Within ML-r2SCAN, a neutral carbon vacancy defect (Vac_C) in Hf₂PbC (P6₃/mmc, hexagonal) (C-rich growth conditions) is found to have an E_f of 3.47 eV.
Within ML-HSE06, Ca₂(C₂O₄)₃·6H₂O (P1̄, triclinic) is found to have a predicted VBM–CBM gap of 4.99 eV.